Machine-learning estimates, not calculations

At the surrogate r²SCAN+rVV10 level, Cmc2_1 K2Se3(010) on I4_1/a CaWO4(001) shows a work of separation of 0.5 J/m².

According to surrogate r²SCAN+rVV10, P4_2/mnm IrO2(101) on Pm-3m Cu3Au(111) has a work of separation of 2.23 J/m².

At the surrogate r²SCAN+rVV10 level, I-42d CuAlSe2(110) on Fm-3m Li2S(110) shows a work of separation of 1.17 J/m².

At the surrogate r²SCAN+rVV10 level, Im-3m Nb(110) on P6_3/mmc CaIn2P2(0001) (remark: this method failed a lab check: work of separation) shows a work of separation of 2.42 J/m².